Surrogate-model predictions

{"formula": "Sc-terminated ScB2(11−21) (aluminium diboride type) covered by Zr(0001)", "xc": "surrogate r²SCAN+rVV10", "remark": "this method has passed no lab check, and failed one on pairs that react", "ideal work of separation [J/m^2]": 2.77}
{"formula": "cubic LaPb3(110)/cubic FeCo(110) interface", "xc": "surrogate r²SCAN+rVV10", "ideal work of separation [J/m^2]": 2.25}
{"formula": "tetragonal GeO2(101)/tetragonal MgF2(101) interface", "xc": "surrogate r²SCAN+rVV10", "ideal work of separation [J/m^2]": 1.89}
{"formula": "cubic Mo(100)/tetragonal BiOBr(001) interface", "xc": "surrogate r²SCAN+rVV10", "remark": "this method failed a lab check: work of separation", "ideal work of separation [J/m^2]": 0.78}
{"formula": "orthorhombic Pd3Te2(010)/hexagonal FeSn(10-10) interface", "xc": "surrogate r²SCAN+rVV10", "ideal work of separation [J/m^2]": 1.93}
{"formula": "tetragonal Ba2Nb5O9(001)/cubic ZrC(100) interface", "xc": "surrogate r²SCAN+rVV10", "ideal work of separation [J/m^2]": 1.3}
{"formula": "cubic Mo3Si(110)/cubic ThRh3(100) interface", "xc": "surrogate r²SCAN+rVV10", "ideal work of separation [J/m^2]": 5.34}
{"formula": "cubic CoSi(100)/hexagonal Ti2GaN(0001) interface", "xc": "surrogate r²SCAN+rVV10", "ideal work of separation [J/m^2]": 4.72}
{"formula": "P-3m1 TiTe2(0001) on Pnma MoO3(100)", "xc": "surrogate r²SCAN+rVV10", "remark": "this method failed a lab check: work of separation", "ideal work of separation [J/m^2]": 0.22}
{"formula": "hexagonal BaNiO3(11-20)/orthorhombic SrCaGe(100) interface", "xc": "surrogate r²SCAN+rVV10", "ideal work of separation [J/m^2]": 1.89}
{"formula": "Pm-3n Nb3Pt(110) on I4/mcm Ir3Si(110)", "xc": "surrogate r²SCAN+rVV10", "ideal work of separation [J/m^2]": 6.15}
{"formula": "Fm-3m PbF2(110) on R-3c LaAlO3(11-20)", "xc": "surrogate r²SCAN+rVV10", "ideal work of separation [J/m^2]": 1.27}
{"formula": "P63/mmc Co(10-10) on P21/c MoO2(010)", "xc": "surrogate r²SCAN+rVV10", "ideal work of separation [J/m^2]": 1.97}
{"formula": "I-43d Th3P4(110) on P3121 GeO2(10-11)", "xc": "surrogate r²SCAN+rVV10", "ideal work of separation [J/m^2]": 2.22}
{"formula": "cubic NdPt2(110)/hexagonal V2GaC(0001) interface", "xc": "surrogate r²SCAN+rVV10", "ideal work of separation [J/m^2]": 4.09}
{"formula": "cubic ThRh3(100)/cubic CsPbF3(100) interface", "xc": "surrogate r²SCAN+rVV10", "remark": "this method failed a lab check: work of separation", "ideal work of separation [J/m^2]": 1.45}